Machine-learning estimates, not calculations

| crystal | functional | remark | work of separation [J/m²] |
|---|---|---|---|
| α-Ta(110) grown on monoclinic MgV₂O₆(001) | surrogate r2SCAN+rVV10 | this method failed a lab check: work of separation | 2.6 |
| orthorhombic BaAu₂P₄(011) grown on trigonal SnSe₂(0001) | surrogate r2SCAN+rVV10 | - | 0.5 |
| F-43m ScPdSb(100) on F-43m CdTe(100) | surrogate r2SCAN+rVV10 | - | 1.4 |
| Nb₂C(011̄2) covered by K(110) | surrogate r2SCAN+rVV10 | this method has passed no lab check, and failed one on pairs that react | 0.8 |
| P63/mcm Zr5Ge3(0001) on R-3c Al2O3(0001) | surrogate r2SCAN+rVV10 | this method failed a lab check: work of separation | 2.6 |
| orthorhombic Cr₃C₂(100) grown on NiAs-type RhTe(101̄0) | surrogate r2SCAN+rVV10 | - | 2.6 |
| tetragonal YB₄(100) grown on cubic V₃Sb(111) | surrogate r2SCAN+rVV10 | - | 3.1 |
| rhombohedral Al₂O₃(0001) grown on rhombohedral UO₂F₂(0001) | surrogate r2SCAN+rVV10 | - | 0.5 |
| R-3 CaPtF6(01-12) on I-42d SiO2(101) | surrogate r2SCAN+rVV10 | - | 1.5 |
| anti-ThCr2Si2-type Gd₂BiO₂(001) grown on tetragonal CuGaS₂(110) | surrogate r2SCAN+rVV10 | this method failed a lab check: work of separation | 2.2 |
| Fddd TiSi2(010) on Cmcm LaRh(010) | surrogate r2SCAN+rVV10 | - | 2.4 |
| rhombohedral MgPSe₃(0001) grown on rhombohedral Bi₂Se₃(0001) | surrogate r2SCAN+rVV10 | - | 0.2 |
| Cmcm Nb2B3(010) on Cmcm Pd3S(001) | surrogate r2SCAN+rVV10 | - | 4 |
| orthorhombic Ru₄Si₃(010) grown on rhombohedral InF₃(011̄2) | surrogate r2SCAN+rVV10 | this method failed a lab check: work of separation | 1 |
| Nb(110) on Nb2C(01−12) (anti-CdI2 structure) | surrogate r2SCAN+rVV10 | this method has passed no lab check, and failed one on pairs that react | 3.7 |
| trigonal Co₂AlSi₂(0001) grown on SiO₂(101) (I4̄2d) | surrogate r2SCAN+rVV10 | this method failed a lab check: work of separation | 1.8 |